These calculated values have been blurred a little, so none is exact

Compound  System  Theory  Remark  Ε(-1/-2) − E_V [eV]
bulk hexagonal BN  N on B's site next to O on N's site  approximate HSE06  some electrons of N_B–O_N(-2) may be the host's own  4.85